Surrogate-model predictions

CuAu(101) deposited on hafnium silicate (101) (zircon type) was studied in surrogate r²SCAN+rVV10 (remark: this method failed a lab check: a work of adhesion's change between two substrates), where its W_sep equals 1 J/m2. the Ta3B2(100) (P4/mbm)/technetium(10-11) (P6_3/mmc) interface was studied in surrogate r²SCAN+rVV10, where its W_sep equals 5.8 J/m2. Within surrogate r²SCAN+rVV10, the barium zincate (0001) (P3_121)/manganese phosphorus trisulfide (001) (C2/m) interface is found to have a W_sep of 0.5 J/m2. Within surrogate r²SCAN+rVV10, the silicon ditelluride (01-11) (P-3m1)/platinum diselenide (0001) (P-3m1) interface is found to have a W_sep of 0.3 J/m2. Pnma FeB(210) on P-6m2 WC(10-10) was studied in surrogate r²SCAN+rVV10, where its W_sep equals 4 J/m2. Within surrogate r²SCAN+rVV10, I4/m Nb4N5(100) on Pm-3m HoHg(100) is found to have a W_sep of 3.5 J/m2. Within surrogate r²SCAN+rVV10, the copper(I) bromide (110) (F-43m)/Na2PtO2(001) (Immm) interface is found to have a W_sep of 0.4 J/m2. Within surrogate r²SCAN+rVV10, the barium oxide (100) (Fm-3m)/zirconia(001) (P4_2/nmc) interface is found to have a W_sep of 0.5 J/m2. Within surrogate r²SCAN+rVV10, the cesium lead chloride (100) (Pm-3m)/lanthanum fluorosulfide (001) (P4/nmm) interface is found to have a W_sep of 0.6 J/m2. Within surrogate r²SCAN+rVV10, Cmcm TiSi2(001) on I4/m Ta4N5(001) is found to have a W_sep of 2.1 J/m2. the molybdenum monocarbide (10-10) (P-6m2)/niobium arsenide (103) (I4_1md) interface was studied in surrogate r²SCAN+rVV10, where its W_sep equals 2.4 J/m2. Within surrogate r²SCAN+rVV10, the Ta2AlC(0001) (P6_3/mmc)/indium(101) (I4/mmm) interface is found to have a W_sep of 3.3 J/m2.